Machine-learning estimates, not calculations

formula, symmetry, system, method, remark, result
wurtzite BeO, -, Y in interstitial configuration carrying total charge +3, surrogate r2SCAN, -, diffusion barrier 2.05 eV
InGaZnO4, P2/m, "Be_Ga-Be_In complex, an ordered alloy", ML-HSE06, -, binding energy when E_F lies at the valence band's top 0.47 eV
zinc-blende GaAs, F-43m, nearest-neighbour pair of Ge on the Ga sublattice and Se at a site normally held by As, surrogate HSE06, -, Fermi-level-dependent binding energy at the conduction band's bottom 0.07 eV
zinc-blende GaP, -, first-neighbour pair formed by the P vacancy and W substituting for Ga, ML-HSE06, -, defect-pair binding energy for W_Ga(+1) + v_P(+1) → W_Ga–v_P(+2) 0.54 eV
4H-SiC, -, Be on Si's site next to interstitial N, surrogate HSE06, -, binding energy (positive if they attract) (between neutral defects) 3.46 eV
zinc-blende AlAs, F-43m, P_Al-C_i pair, ML-predicted HSE06, shallow levels aren't counted, transition level above valence band (-1/-2) 2.02 eV
rhombohedral LaAlO3, R-3c, Be on the Al sublattice next to Si substituting for La, ML-predicted HSE06, -, binding energy in the neutral charge state 4.49 eV
monoclinic HfO2, -, H_i-K_i complex, ML-estimated HSE06, -, binding energy with pair and constituents neutral 3.44 eV